Surrogate-model predictions for known or invented materials (not first-principles results):

## Ti5Si3SnSb3Pd15 (P4/mmm)
ML-DFT (r2SCAN) results
bare plasma frequency ωpl: 2.96 eV

## rhombohedral YMo₃(BO₃)₄ (R32, #155)
ML-r2SCAN+U results
estimated bandgap energy: 4.02 eV

## orthorhombic InSe₂O₅Cl (C222₁, #20), at a temperature of 300 K
ML-DFT (r2SCAN) results
κ_lat without phonon-isotope scattering: 1.26 W/(m K)

## monoclinic Nb₂Cu₂Ga₃Si (Cm, #8)
ML-DFT (r2SCAN) results
bulk modulus: 154 GPa

## monoclinic K₂GaAs₂ (P2₁/c, #14)
ML-hybrid DFT (HSE06) results
estimated bandgap energy: 1.74 eV

## Re(0001)–1L antimonene interface
ML-r2SCAN+rVV10 results
ideal work of separation (unrelaxed): 1.57 J/m^2

## tetragonal Sc₂Rh₃In (P4/mmm, #123)
ML-DFT (r2SCAN) results
estimated bandgap energy: 0.00 eV

## rhombohedral Mn₃Zn₃Se₈ (R-3m, #166)
ML-hybrid DFT (HSE06) results
estimated bandgap energy: 0.00 eV

## amorphous Sb56Se41S3
ML-r2SCAN with HSE06's shift results
remark: a learned potential made the glass; this method failed a lab check
estimated Tauc gap: 0.69 eV

## cubic La₄ScSe₃ (Pm-3m, #221)
ML-r2SCAN+rVV10 results
heat of formation: -1.63 eV/atom

## monoclinic MgLa₂H₈ (P2₁/c, #14), H monovacancy (V_H)
ML-DD-RSH-CAM results
remark: further charges may be stable
(0/−1) charge transition level above the VBM: 3.19 eV

## KNbO₃–SrHfO₃ heterointerface on SrTiO₃(001)
an ML model of a dielectric-dependent hybrid + SOC results
remark: this method failed a lab check
valence band offset of the first layer with respect to the second layer: 0.28 eV

## ThO₂(111) covered by LaBi(100), fit 3
ML-r2SCAN+rVV10 results
remark: this method failed a lab check
work of separation per unit area: 0.69 J/m^2

## tetragonal Tl₃Ga₅Te₈ (P422, #89), at a temperature of 300 K
ML-DFT (r2SCAN) results
κ_lat without phonon-isotope scattering: 0.43 W/(m K)

## rhombohedral K₆CuF₈ (R-3m, #166)
ML-r2SCAN+U results
average electron effective mass: 24.5 m0

## Al alloyed with Au (T = 800 K)
ML-DFT (r2SCAN) results
grain-boundary segregation free energy ΔG_seg: -0.43 eV

## BaIn2Te2Se2 (F222)
ML-r2SCAN+rVV10 results
heat of formation: -1.08 eV/atom

## monoclinic Na₂BeSc₂O₅ (C2/c, #15)
ML-DFT (r2SCAN) results
average electron effective mass: 1.26 m0

## LaWN3 (R3c), interstitial H, in the growth that favours it most
ML-r2SCAN with HSE06 band edges results
remark: further charges may be stable
energy of defect formation with the Fermi level at the gap centre: 0.33 eV

## rhombohedral MgLi₄As₂ (R-3m, #166)
ML-hybrid DFT (HSE06) results
estimated bandgap energy: 1.66 eV

## triclinic CaMn₂C₁₄S₄ (P-1, #2)
ML-DFT (r2SCAN) results
heat of formation: -0.29 eV/atom

## monoclinic CaTeP₄O₁₂ (C2/c, #15)
ML-hybrid DFT (HSE06) results
ε∞: 2.74

## PbTiO₃–PbGe₀.₇₅Zr₀.₂₅O₃ heterointerface on AgTaO₃(001)
an ML model of a dielectric-dependent hybrid + SOC results
remark: this method failed a lab check
conduction band offset of the second layer with respect to the first layer: 0.47 eV

## orthorhombic Y₂Pt₃Ge₅ (Cmc2₁, #36)
ML-DFT (r2SCAN) results
shear modulus: 48.0 GPa

## rhombohedral Li₆SrGa₂ (11-20) (R-3m, #166)
ML-DFT (r2SCAN) results
γ_surf: 0.61 J/m^2

## monoclinic Ta₂TeW₂O₁₂ (C2/c, #15)
ML-hybrid DFT (HSE06) results
ε∞: 4.81

## crystalline NbRe/amorphous ZrO₂, with 2 O/nm² at the interface
ML-DFT (r2SCAN) results
remark: a learned potential made the glass; this method failed a lab check
effective work function (EWF): 3.93 eV

## triclinic Ti₄Ge₂S₂N₆O (P-1, #2)
ML-DFT (r2SCAN) results
remark: without LO-TO splitting
highest Γ-point phonon frequency: 789 cm^-1

## trigonal Pr₂O₃(0001) on KErTe₂(0001)
ML-r2SCAN+rVV10 with HSE06 band edges results
remark: 4f levels left out
valence band offset of the film with respect to the substrate: -4.30 eV

## monoclinic SnTi₃O₈ (Pc, #7)
ML-hybrid DFT (HSE06) results
ε∞: 5.24

## amorphous La0.9Mg0.1O1.45 on InP
ML-r2SCAN with hybrid band edges, after melting in r2SCAN results
remark: this method failed a lab check
conduction-band offset ΔEc (barrier for electrons): 2.54 eV

## Pd(001) on top of NaF(110)
ML-r2SCAN+rVV10 results
remark: this method failed a lab check
interface separation energy: 0.69 J/m^2